Estimated by a model fitted to DFT

1. Fm-3m NdSe(100) on I4/mmm Ca4As2O(101): ML-estimated r²SCAN+rVV10 (remark: this method failed a lab check: work of separation) work of separation W_sep 0.92 J/m^2
2. fcc Pb (100)/oP10-CrB4 (101) junction: ML-estimated r²SCAN+rVV10 work of separation W_sep 1.5 J/m^2
3. cubic CaTe (100)/TiO2 (100) (P4_2/mnm) junction: ML-estimated r²SCAN+rVV10 work of separation W_sep 0.82 J/m^2
4. I4/mcm CoSn2(110) on Cmcm TiSi2(001): ML-estimated r²SCAN+rVV10 work of separation W_sep 2.04 J/m^2
5. film of Al (001) on KBr (110): ML-estimated r²SCAN+rVV10 (remark: this method failed a lab check: a work of adhesion's change between two substrates) work of separation W_sep 0.28 J/m^2
6. hexagonal Pt2B (0001)/trigonal Ti3O (0001) junction: ML-estimated r²SCAN+rVV10 work of separation W_sep 5.96 J/m^2
7. trigonal Ta2C (0001)/cubic MgPd (110) junction: ML-estimated r²SCAN+rVV10 work of separation W_sep 3.47 J/m^2
8. orthorhombic Ni3B (001)/orthorhombic AlGaN2 (010) [wurtzite (10-10)] junction: ML-estimated r²SCAN+rVV10 (remark: this method failed a lab check: work of separation) work of separation W_sep 3.65 J/m^2
9. hexagonal NiSb (0001)/cubic TaIr3 (100) junction: ML-estimated r²SCAN+rVV10 work of separation W_sep 4.46 J/m^2
10. CoAl(110) on HfO2(110) (polar orthorhombic hafnia structure): ML-estimated r²SCAN+rVV10 (remark: this method failed a lab check: a work of adhesion's change between two substrates) work of separation W_sep 1.84 J/m^2
11. P63/mmc Cd(0001) on I-42d CuInSe2(110): ML-estimated r²SCAN+rVV10 (remark: this method failed a lab check: work of separation) work of separation W_sep 0.58 J/m^2
12. hexagonal Ti2AlC (0001)/hexagonal GaS (0001) junction: ML-estimated r²SCAN+rVV10 (remark: this method failed a lab check: work of separation) work of separation W_sep 1.83 J/m^2
13. hexagonal AgCoO2 (10-10)/rock-salt MgO (100) junction: ML-estimated r²SCAN+rVV10 work of separation W_sep 0.87 J/m^2
14. L12 ThRh3 (100)/cubic LuNiSb (100) junction: ML-estimated r²SCAN+rVV10 (remark: this method failed a lab check: work of separation) work of separation W_sep 3.59 J/m^2
15. fcc Pd (110)/rhombohedral RbLaO2 (10-14) junction: ML-estimated r²SCAN+rVV10 (remark: this method failed a lab check: work of separation) work of separation W_sep 1.44 J/m^2
16. B2 YAg (110)/rhombohedral RbHoO2 (0001) junction: ML-estimated r²SCAN+rVV10 (remark: this method failed a lab check: work of separation) work of separation W_sep 0.28 J/m^2
17. P63/mmc Hf(10-10) on Pnma SrCaSi(001): ML-estimated r²SCAN+rVV10 (remark: this method failed a lab check: work of separation) work of separation W_sep 1.75 J/m^2
18. film of Ca (111) on corundum-type Al2O3 (11−20): ML-estimated r²SCAN+rVV10 (remark: this method failed a lab check: a work of adhesion's change between two substrates) work of separation W_sep 1.44 J/m^2
19. film of Cu (001) on InTaO4 (−111): ML-estimated r²SCAN+rVV10 (remark: this method failed a lab check: a work of adhesion's change between two substrates) work of separation W_sep 1.24 J/m^2
20. tetragonal TiGa3 (101)/trirutile ZnSb2O6 (100) junction: ML-estimated r²SCAN+rVV10 (remark: this method failed a lab check: work of separation) work of separation W_sep 3.02 J/m^2
21. hexagonal SrPd5 (0001)/rock-salt LiF (100) junction: ML-estimated r²SCAN+rVV10 (remark: this method failed a lab check: work of separation) work of separation W_sep 0.49 J/m^2
22. cubic AuZn (100)/cubic LiZn (100) junction: ML-estimated r²SCAN+rVV10 work of separation W_sep 2.81 J/m^2
23. P4/mmm MnIr(101) on Cmc21 Mg2PN3(100): ML-estimated r²SCAN+rVV10 (remark: this method failed a lab check: work of separation) work of separation W_sep 1.67 J/m^2
24. TaN (10-11) (P-6m2)/tetragonal Ir3Si (101) junction: ML-estimated r²SCAN+rVV10 work of separation W_sep 5.15 J/m^2
25. cubic CeO2 (110)/hexagonal K3Sb (0001) junction: ML-estimated r²SCAN+rVV10 work of separation W_sep 0.85 J/m^2
26. Fm-3m Ag(111) on Fm-3m Ni(100): ML-estimated r²SCAN+rVV10 work of separation W_sep 3.13 J/m^2
27. cubic ZrRh3 (110)/orthorhombic BaSiN2 (010) junction: ML-estimated r²SCAN+rVV10 (remark: this method failed a lab check: work of separation) work of separation W_sep 1.24 J/m^2
28. TaN (10-11) (P-6m2)/rhombohedral Pd20Te7 (01-12) junction: ML-estimated r²SCAN+rVV10 work of separation W_sep 3.53 J/m^2
29. R-3m KLaO2(10-14) on Pnma YCuS2(101): ML-estimated r²SCAN+rVV10 work of separation W_sep 0.86 J/m^2
30. B2 VTc (100)/tetragonal Hf2Si (001) junction: ML-estimated r²SCAN+rVV10 work of separation W_sep 5.59 J/m^2
31. fcc Cu (100)/hexagonal Zr (10-10) junction: ML-estimated r²SCAN+rVV10 work of separation W_sep 3.56 J/m^2
32. TiSi2 (010) (Cmcm)/monoclinic Ir4Si5 (001) junction: ML-estimated r²SCAN+rVV10 work of separation W_sep 3.65 J/m^2